# Properties predicted by machine learning for possibly hypothetical materials (not first-principles results)

Crystal & Functional & Remark & Valence offset (film less substrate) [eV] \\
\hline
film of Sc$_2$Se$_3$(001) (Fddd) on AlSb(110) (F$\bar{4}$3m) & ML-r2SCAN+rVV10 with HSE06 band edges & - & -0.65 \\
F-43m ScPdSb(100) on P42/nmc ZrO2(001) & ML-r2SCAN+rVV10 with HSE06 band edges & - & 4.95 \\
film of Bi$_2$OS$_2$(001) (P4/nmm) on Sb$_2$Te$_2$Se(0001) (R$\bar{3}$m) & ML-r2SCAN+rVV10 with HSE06 band edges & - & -0.67 \\
film of Zn$_3$Mo$_2$O$_9$(101) (P2$_1$/m) on BaSnO$_3$(100) (Pm$\bar{3}$m) & ML-r2SCAN+rVV10 with HSE06 band edges & - & -0.10 \\
film of CaS(100) (Fm$\bar{3}$m) on BaSnO$_3$(110) (Pm$\bar{3}$m), lattice match 2 & ML-r2SCAN+rVV10 with HSE06 band edges & - & 2.14 \\
film of TeO$_2$(110) (P4$_1$2$_1$2) on MoTe$_2$(0001) (P6$_3$/mmc) & ML-r2SCAN+rVV10 with HSE06 band edges & - & -1.10 \\
film of HoNiSb(110) (F$\bar{4}$3m) on ZnTe(110) (F$\bar{4}$3m) & ML-r2SCAN+rVV10 with HSE06 band edges & 4f levels left out & 1.10 \\
film of Te(10$\bar{1}$0) (P3$_1$21) on SiGe(110) (F$\bar{4}$3m) & ML-r2SCAN+rVV10 with HSE06 band edges & - & 0.15 \\
film of ZnS(110) (F$\bar{4}$3m) on Al$_4$CO$_4$(010) (Cmc2$_1$) & ML-r2SCAN+rVV10 with HSE06 band edges & - & 1.36 \\
film of CuInSe$_2$(110) (I$\bar{4}$2d) on PbBrF(001) (P4/nmm) & ML-r2SCAN+rVV10 with HSE06 band edges & - & 2.32 \\
film of CdS(110) (F$\bar{4}$3m) on AlPO$_4$(10$\bar{1}$0) (P3$_1$21), lattice match 2 & ML-r2SCAN+rVV10 with HSE06 band edges & - & 3.91 \\
film of Sn$_2$S$_3$(001) (Pnma) on GaAs(100) (F$\bar{4}$3m) & ML-r2SCAN+rVV10 with HSE06 band edges & - & -0.65 \\
film of TlBr(110) (Pm$\bar{3}$m) on Gd$_2$O$_3$(110) (Ia$\bar{3}$) & ML-r2SCAN+rVV10 with HSE06 band edges & 4f levels left out & 1.27 \\
I41/amd TbAsO4(100) on Ia-3 Lu2O3(110) & ML-r2SCAN+rVV10 with HSE06 band edges & 4f levels left out & -1.50 \\
Cmc21 Bi2GeO5(100) on Fd-3m ZnRh2O4(111) & ML-r2SCAN+rVV10 with HSE06 band edges & - & -1.51 \\
film of ScAl$_3$N$_4$(010) (Cm) [wurtzite (11-20)] on ScTaO$_4$(110) (P2/c) & ML-r2SCAN+rVV10 with HSE06 band edges & - & 1.66 \\
film of Sr$_2$ZnN$_2$(001) (I4/mmm) on CaF$_2$(111) (Fm$\bar{3}$m) & ML-r2SCAN+rVV10 with HSE06 band edges & - & 6.97 \\
film of GaGeTe(0001) (R$\bar{3}$m) on ZnO(0001)A (P6$_3$mc) & ML-r2SCAN+rVV10 with HSE06 band edges & - & 2.15 \\
film of Li$_2$AgSb(100) (F$\bar{4}$3m) on SnO$_2$(100) (P4$_2$/mnm) & ML-r2SCAN+rVV10 with HSE06 band edges & - & 4.01 \\
film of LaBr$_3$(11$\bar{2}$0) (P6$_3$/m) on LaSF(001) (P4/nmm), lattice match 2 & ML-r2SCAN+rVV10 with HSE06 band edges & - & -0.75 \\
film of SnSe(010) (Cmcm) on SrTiO$_3$(100) (Pm$\bar{3}$m) & ML-r2SCAN+rVV10 with HSE06 band edges & - & 2.55 \\
film of SnO$_2$(100) (P4$_2$/mnm) on BaGeF$_6$(11$\bar{2}$0) (R$\bar{3}$m) & ML-r2SCAN+rVV10 with HSE06 band edges & - & 2.38 \\
film of ZnP$_2$(001) (P4$_3$2$_1$2) on BaSnO$_3$(100) (Pm$\bar{3}$m) & ML-r2SCAN+rVV10 with HSE06 band edges & - & 1.81 \\
I-42d AgInSe2(101) on I-42d CuGaSe2(103) & ML-r2SCAN+rVV10 with HSE06 band edges & - & -0.25 \\
film of K$_2$HgO$_2$(001) (I4/mmm) on TiS$_3$(001) (P2$_1$/m) & ML-r2SCAN+rVV10 with HSE06 band edges & - & 0.20 \\
film of TiO$_2$(112) (I4$_1$/amd) on Ta$_3$N$_5$(110) (Cmcm) & ML-r2SCAN+rVV10 with HSE06 band edges & - & -1.90 \\
I-42m Cu2ZnGeS4(110) on R-3m KHoS2(0001), fit 2 & ML-r2SCAN+rVV10 with HSE06 band edges & 4f levels left out & -1.19 \\
film of NaLuS$_2$(0001) (R$\bar{3}$m) on CuAlS$_2$(101) (I$\bar{4}$2d) & ML-r2SCAN+rVV10 with HSE06 band edges & - & 1.85 \\
P-3m1 La2O2Se(01-11) on P63/mmc WSe2(0001) & ML-r2SCAN+rVV10 with HSE06 band edges & - & -0.11 \\
I4/mmm Ba2ZnN2(001) on P42/mnm TiO2(100), fit 3 & ML-r2SCAN+rVV10 with HSE06 band edges & - & 2.56 \\
film of SrTe(100) (Fm$\bar{3}$m) on SrMg$_2$As$_2$(10$\bar{1}$1) (P$\bar{3}$m1) & ML-r2SCAN+rVV10 with HSE06 band edges & - & -0.51 \\
film of BaO$_2$(001) (I4/mmm) on CsCl(110) (Pm$\bar{3}$m), lattice match 3 & ML-r2SCAN+rVV10 with HSE06 band edges & - & 1.39 \\